Surrogate-model predictions

With ML-estimated r²SCAN+rVV10, we obtain for trigonal La2O3(0001)/hexagonal BaAgP(0001) an interfacial work of separation of 0.4 J/m².

With ML-estimated r²SCAN+rVV10, we obtain for cubic ScPt(110)/rhombohedral Al2O3(01-12) (remark: this method failed a lab check: work of separation) an interfacial work of separation of 2.2 J/m².

Calculations on A15 Cr3Si(100)/orthorhombic YF3(010) with ML-estimated r²SCAN+rVV10 (remark: this method failed a lab check: work of separation) yield an interfacial work of separation of 0.6 J/m².

With ML-estimated r²SCAN+rVV10, we obtain for I4/mcm CuAl2(211) on I-4 Ni3P(100) an interfacial work of separation of 3.5 J/m².